Surrogate-model predictions

Pm-3m SrTl(100) on Fm-3m Ag(100)
functional: ML-estimated r2SCAN+rVV10
work of separation: 1.88 J m-2

I4/mcm V5Si3(101) on Pbcn Mo2C(010)
functional: ML-estimated r2SCAN+rVV10
work of separation: 5.28 J m-2

CsCl-type NdHg(111)/monoclinic TaSb2(001) junction
functional: ML-estimated r2SCAN+rVV10
work of separation: 2.52 J m-2

cubic LaRu2(111)/rhombohedral Zr3O(0001) junction
functional: ML-estimated r2SCAN+rVV10
work of separation: 2.83 J m-2

rhombohedral NaYS2(0001)/hexagonal ZnS(0001)B junction
functional: ML-estimated r2SCAN+rVV10
work of separation: 0.39 J m-2

P63/mmc NbSe2(0001) on Fm-3m BaO(100)
functional: ML-estimated r2SCAN+rVV10
remark: this method failed a lab check: work of separation
work of separation: 0.58 J m-2

cubic HfO2(110)/rhombohedral BaTiF6(01-12) junction
functional: ML-estimated r2SCAN+rVV10
work of separation: 2.1 J m-2

orthorhombic ZrSi(001)/cubic BeSe(110) junction
functional: ML-estimated r2SCAN+rVV10
remark: this method failed a lab check: work of separation
work of separation: 1.32 J m-2